Output of a DFT surrogate for materials that may not exist:

| Compound | Space group | Case | Theory | Remark | Result |
|---|---|---|---|---|---|
| ZrRu on Ga2AsP(110) | - | - | ML-r2SCAN with HSE06 band edges | this method failed a lab check | p-type barrier height 0.91 eV |
| NaPrFe₂C₄ | #38 | - | ML-r2SCAN | 4f moments left out | absolute value of the spin polarization at EF 0.6 % |
| K₄SeCl₂ | #71 | - | ML-r2SCAN+rVV10 shifted to the HSE06 gap | - | refractive index in the long-wavelength limit 1.65 |
| Au2TaF3 | Pmmm | - | ML-r2SCAN | - | volume per atom 17.2 Å³ per atom |
| CsLiPaSe3 | Cmcm | Sb on Cs's site | ML-r2SCAN+rVV10 with HSE06 band edges | further charges may be stable | charge-state transition level (0/−1) under the CBM 0.71 eV |
| Ge₆Ti₂ON | #139 | - | ML-r2SCAN | - | interband contribution to ε2 at 0.5 eV 54 |
| LaPtIn | #62 | - | ML-r2SCAN | - | absorption cross section per unit volume of a small sphere in water from 700 to 1350 nm 5.57 μm²/μm³ |
| LaCr₂InO₆ | #57 | - | ML-r2SCAN+U shifted to the HSE06 gap | - | Abbe value 29.0 |
| La₃Cd₆As₄P₂ | #71 | - | ML-r2SCAN | - | interband contribution to ε2 at 3 eV 16.2 |
| Al₄TaN₅ | #156 | - | ML-r2SCAN | - | C44 112.5 GPa |
| Sc₂ZnFeNiAs₇ | #3 | - | ML-r2SCAN | - | D(EF) 0.272 per eV per atom |
| Rb4Au2O | I4/mmm | - | ML-r2SCAN shifted to the HSE06 gap | - | limiting efficiency of a 0.5-micrometre-thick solar cell based on the direct absorption spectrum 23.8 % |